Machine-learning estimates, not calculations

{"formula": "hexagonal WN(10-10)/cubic ScNiSb(110) interface", "xc": "surrogate r2SCAN+rVV10", "remark": "this method failed a lab check: work of separation", "work of separation (WoS) [J m⁻²]": 1.42}
{"formula": "cubic YZn(110)/cubic Nb3Al2C(110) interface", "xc": "surrogate r2SCAN+rVV10", "work of separation (WoS) [J m⁻²]": 3.23}
{"formula": "orthorhombic YSi(001)/cubic VH2(111) interface", "xc": "surrogate r2SCAN+rVV10", "work of separation (WoS) [J m⁻²]": 1.59}
{"formula": "Fd-3m LaMg2(110) on Pm-3m RbCaF3(110)", "xc": "surrogate r2SCAN+rVV10", "remark": "this method failed a lab check: work of separation", "work of separation (WoS) [J m⁻²]": 0.97}
{"formula": "R-3c RhF3(10-14) on P4mm BaTiO3(110)", "xc": "surrogate r2SCAN+rVV10", "work of separation (WoS) [J m⁻²]": 2.33}
{"formula": "cubic Li(100)/cubic LuRh2(100) interface", "xc": "surrogate r2SCAN+rVV10", "work of separation (WoS) [J m⁻²]": 2.42}
{"formula": "cubic Li(110)/trigonal Ba5Nb4O15(0001) interface", "xc": "surrogate r2SCAN+rVV10", "remark": "this method failed a lab check: work of separation", "work of separation (WoS) [J m⁻²]": 1.46}
{"formula": "trigonal SiO2(10-10)/trigonal BaMg2P2(0001) interface", "xc": "surrogate r2SCAN+rVV10", "work of separation (WoS) [J m⁻²]": 1.98}
{"formula": "lithium niobate-type LiTaO3(10−10)–TiAl(101) interface", "xc": "surrogate r2SCAN+rVV10", "remark": "this method failed a lab check: a work of adhesion's change between two substrates", "interfacial cleavage energy [J m⁻²]": 2.04}
{"formula": "cubic Ag(100)/orthorhombic BaAg2(011) interface", "xc": "surrogate r2SCAN+rVV10", "work of separation (WoS) [J m⁻²]": 1.49}
{"formula": "cubic PtIn2(111)/cubic CuBr(110) interface", "xc": "surrogate r2SCAN+rVV10", "remark": "this method failed a lab check: work of separation", "work of separation (WoS) [J m⁻²]": 0.73}
{"formula": "rock salt-type HfC(001)–Li(110) interface", "xc": "surrogate r2SCAN+rVV10", "remark": "this method has passed no lab check, and failed one on pairs that react", "interfacial cleavage energy [J m⁻²]": 1.75}
{"formula": "CrB-type VB(101)–La(001) interface", "xc": "surrogate r2SCAN+rVV10", "remark": "this method has passed no lab check, and failed one on pairs that react", "interfacial cleavage energy [J m⁻²]": 2.8}
{"formula": "tetragonal In(101)/tetragonal CuInSe2(103) interface", "xc": "surrogate r2SCAN+rVV10", "remark": "this method failed a lab check: work of separation", "work of separation (WoS) [J m⁻²]": 0.92}
{"formula": "tetragonal TiAl3(001)/cubic SrPd2(100) interface", "xc": "surrogate r2SCAN+rVV10", "work of separation (WoS) [J m⁻²]": 3.49}
{"formula": "P6/mmm TiB2(10-12) on P4/nmm AcOCl(001)", "xc": "surrogate r2SCAN+rVV10", "remark": "this method failed a lab check: work of separation", "work of separation (WoS) [J m⁻²]": 0.74}